| Crystal | Theory | Remark | Work of separation (WoS) [J/m2] |
|---|---|---|---|
| Fm-3m SrS(100)/P-3m1 CaCd2P2(0001) | ML-r2SCAN+rVV10 | this method failed a lab check | 0.7 |
| F-43m CdTe(110)/P2_1/c Ag2SiS3(10-1) | ML-r2SCAN+rVV10 | this method failed a lab check | 0.4 |
| Fm-3m NaBr(110) on P63/mmc InSe(0001) | ML-r2SCAN+rVV10 | this method failed a lab check | 0.2 |
| Fm-3m LaS(100)/R-3c AlF3(10-14) | ML-r2SCAN+rVV10 | this method failed a lab check | 0.9 |
| P4/mmm TiAl(101)/Pca2_1 Bi2MoO6(120) | ML-r2SCAN+rVV10 | this method failed a lab check | 2.9 |
| Pnma LaFeO3(100)/P2_1/m HfSe3(001) | ML-r2SCAN+rVV10 | this method failed a lab check | 0.4 |
| R-3m NaN3(01-12)/P6_3/mmc MoS2(0001) | ML-r2SCAN+rVV10 | this method failed a lab check | 0.2 |
| Im-3m Li(111)/F-43m InSb(110) | ML-r2SCAN+rVV10 | this method failed a lab check | 1.5 |
| Pm-3m Ca3SnO(110)/Pnma LaYO3(110) | ML-r2SCAN+rVV10 | this method failed a lab check | 1.4 |
| I4/mmm Th2N2Te(101)/P-3m1 SrZn2P2(0001) | ML-r2SCAN+rVV10 | this method failed a lab check | 1.0 |
| Pm-3m TbMg(110)/Pnma MoO3(100) | ML-r2SCAN+rVV10 | this method failed a lab check | 4.7 |
| I4_1/amd Mo2N(001)/Pm-3m KZnF3(100) | ML-r2SCAN+rVV10 | this method failed a lab check | 1.7 |
| P-4m2 InGaSb2(100) [zincblende (110)] on Fm-3m SrO(100) | ML-r2SCAN+rVV10 | this method failed a lab check | 0.4 |
| Fm-3m MgO(100)/Fm-3m ZrO2(110) | ML-r2SCAN+rVV10 | this method failed a lab check | 1.2 |
| Amm2 BaTiO3(010)/Fm-3m PbTe(100) | ML-r2SCAN+rVV10 | this method failed a lab check | 0.5 |
| P63/mmc Ti(0001) on I4/mmm Rb2HgO2(110) | ML-r2SCAN+rVV10 | this method failed a lab check | 4.0 |
| P2_13 PdGa(100)/Imma SiB3(010) | ML-r2SCAN+rVV10 | this method failed a lab check | 2.4 |
| P63/mmc Ti2AlC(0001) on R-3m PdCoO2(01-12) | ML-r2SCAN+rVV10 | this method failed a lab check | 4.7 |
| F-43m GaAs(110)/P2_1/m MoTe2(001) | ML-r2SCAN+rVV10 | this method failed a lab check | 0.3 |
| Fm-3m Pb(100)/P4_2/mnm MgF2(100) | ML-r2SCAN+rVV10 | this method failed a lab check | 0.2 |
| Fm-3m Pd(110) on Pnnm FeSe2(101) | ML-r2SCAN+rVV10 | this method failed a lab check | 2.2 |
| Fm-3m Li2Te(110)/F-43m GaAs(110) | ML-r2SCAN+rVV10 | this method failed a lab check | 0.6 |
| Pn-3m SiC2N4(100)/I4/mcm CuAl2(110) | ML-r2SCAN+rVV10 | this method failed a lab check | 1.4 |
| Im-3m Ta(100) on P42/mnm SnO2(100) | ML-r2SCAN+rVV10 | this method failed a lab check | 4.5 |